crystal; space group; case; theory; remark; result
Be0.6Al0.4O1.54Sn0.17 on GaN; -; -; ML-r2SCAN with hybrid band edges; "a learned potential made the glass; this method failed a lab check"; ΔEc (barrier for electrons) 1.15 eV
Nb4Ti8Si3B21; Cmcm; -; ML-PBEsol; -; E_f -0.97 eV per atom
Gd3InSi; Cmmm; (010) surface; ML-r²SCAN; -; vacuum work function 3.04 eV
Mo7AlLiSi13N28; R3; -; ML-HSE06; -; predicted bandgap energy 2.27 eV
film of ZrTe3 on AlGaAs2(001); -; -; ML-r2SCAN with HSE06 band edges; this method failed a lab check; Schottky barrier height for electrons 0.99 eV
film of tetragonal AlInAs2(001) [zincblende (100)] on cubic Rb2Se(111); -; -; ML-r2SCAN+rVV10 with HSE06 band edges; -; valence band offset Ev(AlInAs2) − Ev(Rb2Se) 1.07 eV
(21-34) GaAl3Se6 surface; R-3; from the bulk band edges; ML-HSE06; -; E_vac − E_VBM 6.45 eV
β-YF3-structured YF3(001) with an Ag(001) overlayer; -; -; ML-r2SCAN+rVV10; this method failed a lab check; separation work 0.55 J m⁻²